These calculated values have been blurred a little, so none is exact.

Next is In₀.₂₅Ga₀.₇₅As on (001) GaAs with S substitution for As at the interface (1.56×10¹⁴ per cm²), where approximate DFT-HSE06 puts the relative energy (As site in bulk-like GaAs vs. main interface site) at about 0.1 eV.
Note on an interfacial Te_Ge or Te_Si defect in the Si₀.₅Ge₀.₅/Si(001) heterostructure (1.69×10¹⁴ per cm²) (remark: the alloy is an ordered stand-in): energy at the substitutional site in the second Si atomic layer relative to the main interface site with approximate DFT-r2SCAN is 0.03 eV.
The approximate DFT-r2SCAN data give the impurity energy on the Ge sublattice in the first atomic plane of Si₀.₅Ge₀.₅, referenced to the principal interfacial site for an interfacial Te_Ge or Te_Si defect in the Si₀.₅Ge₀.₅/Si(110) heterostructure (1.19×10¹⁴ per cm²) (remark: the alloy is an ordered stand-in) as about 0.0 eV.
In the case of Pb in place of Ge or Si at the interface of Ge on Si(111) (1.95×10¹⁴ per cm²), the substitutional impurity energy in the third atomic plane of silicon, referenced to the principal interface site from approximate DFT-HSE06 is about 0.1 eV.
The approximate DFT-HSE06 prediction for the ΔE (main interface site → interstitial site in Si interior) of Na (interstitial) at the boundary between the Si₀.₇₅Ge₀.₂₅ layer and the underlying Si(110) (1.19×10¹⁴ per cm²) (remark: the alloy is an ordered stand-in) is 0.1 eV.
In this work, the ΔE (interface interstitial minus main interface site) for Na (interstitial) at the boundary between the Si₀.₅Ge₀.₅ layer and the underlying Si(111) (1.95×10¹⁴ per cm²) (remark: the alloy is an ordered stand-in) at the approximate DFT-r2SCAN level is 0.0 eV.
Checked the approximate DFT-HSE06 energy of an interstitial in bulk GaAs relative to the main interface site for Cu as an interstitial at the interface of Al0.5Ga0.5As on GaAs(001) (1.56×10¹⁴ per cm²) and got about 0.2 eV.
For the ΔE vs. main interface site (N site, GaN atomic layer 4) of Al₀.₂₅Ga₀.₇₅N on (0001) GaN with Se substitution for N at the interface (2.85×10¹⁴ per cm²), approximate DFT-HSE06 yields about 0.07 eV.
The energy change on moving the impurity from the main interface site to a substitutional site in the silicon interior for Al_Ge or Al_Si at the Ge/Si(001) interface (1.69×10¹⁴ per cm²), according to approximate DFT-HSE06, is 0.67 eV.
Using approximate DFT-r2SCAN, we find that the energy of the impurity replacing In in the third atomic layer of InP with respect to the main interface site for a substitutional Sn impurity (Al or In site) at the In₀.₅Al₀.₅As/InP(001) interface (1.43×10¹⁴ per cm²) is 0.1 eV.
The relative energy (Ga site in bulk-like GaAs vs. main interface site) obtained with approximate DFT-r2SCAN for Ge in place of Ga or In at the interface of In0.25Ga0.75As on GaAs(001) (1.56×10¹⁴ per cm²) is 0.02 eV.
Question: For Cu as an interstitial at the interface of In0.5Al0.5P on In0.5Ga0.5P(001) (1.55×10¹⁴ per cm²), what is the energy of an interstitial in bulk In₀.₅Al₀.₅P relative to the main interface site in approximate DFT-r2SCAN? Answer: about -0.06 eV.
Checked the approximate DFT-r2SCAN energy for Ge-site substitution in the second Si₀.₇₅Ge₀.₂₅ atomic layer with respect to the main interfacial site for the Si-on-Si₀.₇₅Ge₀.₂₅(001) heterojunction with Sn incorporated on an interfacial Ge or Si lattice site (1.66×10¹⁴ per cm²) (remark: the alloy is an ordered stand-in) and got about 0.01 eV.
For reference, the approximate DFT-r2SCAN energy change on moving the impurity from the main interface site to a substitutional site in the silicon interior for Al_Ge or Al_Si at the Ge/Si(001) interface (1.69×10¹⁴ per cm²) is 0.67 eV.
